# Output of a DFT surrogate for known or invented materials (not first-principles results)

When Sr3Ca10YPt4 (P2/c) is calculated with ML-r2SCAN+rVV10, the rms Fermi velocity is 2.94 ×10⁵ m/s.

When hexagonal Zr5IrMg3 (#193) is calculated with ML-r2SCAN, the rms Fermi velocity is 2.47 ×10⁵ m/s.

When Sc6S5Ga (C2/m) is calculated with ML-r2SCAN+rVV10, the rms Fermi velocity is 5.40 ×10⁵ m/s.

We ran ML-r2SCAN on MoMnCo6 (Pmm2) and found that its rms Fermi velocity is 2.08 ×10⁵ m/s.

We ran ML-r2SCAN on trigonal Sr9Cu4Ir4F3 (#162) and found that its rms Fermi velocity is 3.40 ×10⁵ m/s.

When Sc4TiAl3 (P4/mmm) is calculated with ML-r2SCAN, the rms Fermi velocity is 3.29 ×10⁵ m/s.

When La4SnSi (Fm-3m) is calculated with ML-r2SCAN, the rms Fermi velocity is 3.04 ×10⁵ m/s.

When tetragonal Zr3TiZn4 (#123) is calculated with ML-r2SCAN, the rms Fermi velocity is 3.21 ×10⁵ m/s.

When rhombohedral La4N3C (#166) is calculated with ML-r2SCAN, the rms Fermi velocity is 3.35 ×10⁵ m/s.

When orthorhombic CuYMn2O6 (#36) is calculated with ML-r2SCAN+U, the rms Fermi velocity is 2.71 ×10⁵ m/s.

We ran ML-r2SCAN on cubic YNi4Cd (#216) and found that its rms Fermi velocity is 3.51 ×10⁵ m/s.

We ran ML-r2SCAN on monoclinic MgMn2Pd3 (#10) and found that its rms Fermi velocity is 5.43 ×10⁵ m/s.

When hexagonal RhPdAl3 (#185) is calculated with ML-r2SCAN, the rms Fermi velocity is 6.90 ×10⁵ m/s.

When orthorhombic CaCu4Ga (#65) is calculated with ML-r2SCAN, the rms Fermi velocity is 7.9 ×10⁵ m/s.

When Sc11Ir4Al9 (Cmmm) is calculated with ML-r2SCAN, the rms Fermi velocity is 3.36 ×10⁵ m/s.

When orthorhombic LaYRhGa (#38) is calculated with ML-r2SCAN, the rms Fermi velocity is 3.71 ×10⁵ m/s.

We ran ML-r2SCAN on orthorhombic Sr3Rh4Sb4 (#71) and found that its rms Fermi velocity is 3.85 ×10⁵ m/s.

We ran ML-r2SCAN on orthorhombic Zr2CoIr (#38) and found that its rms Fermi velocity is 3.24 ×10⁵ m/s.

When In5Si2 (P21/m) is calculated with ML-r2SCAN, the rms Fermi velocity is 8.6 ×10⁵ m/s.

When triclinic MgGaHo (#2) is calculated with ML-r2SCAN, the rms Fermi velocity is 4.08 ×10⁵ m/s.

We ran ML-r2SCAN on tetragonal Y2Co3Cu9 (#107) and found that its rms Fermi velocity is 3.91 ×10⁵ m/s.

We ran ML-r2SCAN on triclinic Pd7Zn12 (#2) and found that its rms Fermi velocity is 8.2 ×10⁵ m/s.

When tetragonal ZrIr5As (#123) is calculated with ML-r2SCAN, the rms Fermi velocity is 5.44 ×10⁵ m/s.

We ran ML-r2SCAN on NbRhB (P-62m) and found that its rms Fermi velocity is 2.89 ×10⁵ m/s.

We ran ML-r2SCAN+rVV10 on Y4InGeC3 (P2221) and found that its rms Fermi velocity is 4.29 ×10⁵ m/s.

We ran ML-r2SCAN on orthorhombic La2AlN3 (#71) and found that its rms Fermi velocity is 3.11 ×10⁵ m/s.

When cubic TiBi14O21F8 (#224) is calculated with ML-r2SCAN+rVV10, the rms Fermi velocity is 1.99 ×10⁵ m/s.

When monoclinic BaMn2InN4 (#10) is calculated with ML-r2SCAN, the rms Fermi velocity is 3.25 ×10⁵ m/s.

We ran ML-r2SCAN on Y4CoRu (C2/c) and found that its rms Fermi velocity is 2.39 ×10⁵ m/s.

We ran ML-r2SCAN on ZrCrIrAl (F-43m) and found that its rms Fermi velocity is 2.28 ×10⁵ m/s.

We ran ML-r2SCAN on cubic AuGa (#221) and found that its rms Fermi velocity is 13.5 ×10⁵ m/s.

When Mn2Rh3Zn (Cmmm) is calculated with ML-r2SCAN, the rms Fermi velocity is 3.32 ×10⁵ m/s.